formula & space group & case & functional & remark & result \\
\hline
AgMg(110) on BaSO4(001) (baryte structure) & - & - & ML-r²SCAN+rVV10 & - & separation between the metal and substrate slabs 2.22 Å \\
In2GeS4 & Pnma & Al on Ge's site & ML-HSE06 & further charges may be stable & E$_{CBM}$ - E(0/+1) 0.09 eV \\
Cd$_{0.3125}$Mg$_{0.6875}$Te/CdTe heterojunction on Cd$_{0.3125}$Mg$_{0.6875}$S$_{0.1875}$Te$_{0.8125}$(001) & - & - & ML-HSE06 + spin-orbit coupling & - & predicted bandgap of Cd$_{0.3125}$Mg$_{0.6875}$Te 2.36 eV \\
tetragonal LaRu$_2$SiAs & I4mm, no. 107 & - & ML-r²SCAN & - & reflectance trough wavelength 562 nm \\
orthorhombic SrNaF$_3$ & Pnma, no. 62 & - & ML-r²SCAN & - & transverse contraction ratio 0.293 \\
tetragonal TaIr$_{13}$Pd$_2$Al$_4$ & P4/mmm, no. 123 & - & ML-r²SCAN & - & cohesion energy 6.69 eV/atom \\
tetragonal Ta$_3$Cr$_8$Co$_3$Rh & P4/mmm, no. 123 & - & ML-r²SCAN & - & ρ$_{calc}$ 10.4 g/cm^3 \\
tetragonal SrCo$_2$Ge$_2$(1 0 3) slab & I4/mmm, no. 139 & - & ML-r²SCAN & - & mean of the two principal surface stresses (tension positive) -0.04 N/m \\
LiCrS2 & P-3m1 & - & ML-r²SCAN & - & hole DOS mass m$_{dh}$ 5.1 m_0 \\
monoclinic KSiP$_2$S$_6$(1 0 0) slab & P2$_1$, no. 4 & - & ML-r²SCAN & - & predicted E$_g$,surf 2.77 eV \\
C2/m SrBi2O4(100) on Pm-3m Mg3NF3(100) & - & - & ML-r²SCAN+rVV10 & - & interfacial dipole energy -0.66 eV \\
Cu6MgGa2 & Immm & - & ML-r²SCAN & - & spin polarization ratio at the Fermi level -3 % \\
monoclinic CuAg$_4$Ge$_4$Se & Cm, no. 8 & - & ML-r²SCAN & - & absorption cross section per particle volume (C$_{abs}$/V) for a small sphere immersed in water, 400 to 700 nm 14.7 μm²/μm³ \\
monoclinic CaBi$_2$Se$_4$ & Pm, no. 6 & - & ML-r²SCAN & - & lattice vibrational free energy at 50 K 19.7 meV per atom \\
InGa7O12 & P-1 & Si on Ga's site, in the growth that favours it most & ML-r²SCAN with HSE06 band edges & further charges may be stable & formation energy in the 0 charge state with the Fermi level at the valence band maximum 0.83 eV \\
SrY2In2Ge2Te3 & I4/mmm & - & ML-r²SCAN & - & net magnetization 0.000 μB per atom \\